{"compound": "monoclinic AlCa3N3", "space_group": "C2/c", "method": "ML-DFT-r2SCAN", "phonon cutoff frequency [1/cm]": 737}
{"compound": "rhombohedral CoMn2O6Ti", "space_group": "R3", "method": "ML-r2SCAN+U+rVV10", "phonon cutoff frequency [1/cm]": 685}
{"compound": "Cu2TlAlS4", "space_group": "I-4", "method": "ML-DFT-r2SCAN", "phonon cutoff frequency [1/cm]": 437}
{"compound": "Mg16Se7SO8", "space_group": "P4/nmm", "method": "ML-r2SCAN+rVV10", "phonon cutoff frequency [1/cm]": 614}
{"compound": "orthorhombic CdFHS", "space_group": "P212121", "method": "ML-DFT-r2SCAN", "phonon cutoff frequency [1/cm]": 2868}
{"compound": "tetragonal Rh2Si2Y", "space_group": "I4/mmm", "method": "ML-DFT-r2SCAN", "phonon cutoff frequency [1/cm]": 432}
{"compound": "orthorhombic CsFrO16S4Tm2", "space_group": "Pmna", "method": "ML-DFT-r2SCAN", "phonon cutoff frequency [1/cm]": 1276}
{"compound": "orthorhombic CuLa", "space_group": "Cmcm", "method": "ML-DFT-r2SCAN", "phonon cutoff frequency [1/cm]": 153}
{"compound": "ScPdP", "space_group": "P-62m", "method": "ML-DFT-r2SCAN", "phonon cutoff frequency [1/cm]": 365}
{"compound": "hexagonal O4SbSm", "space_group": "P6422", "method": "ML-DFT-r2SCAN", "phonon cutoff frequency [1/cm]": 786}
{"compound": "orthorhombic O17Si3Sn4Zn3", "space_group": "Cmc21", "method": "ML-DFT-r2SCAN", "phonon cutoff frequency [1/cm]": 1067}
{"compound": "monoclinic Ca2K3Te6U", "space_group": "C2/m", "method": "ML-r2SCAN+rVV10", "phonon cutoff frequency [1/cm]": 207}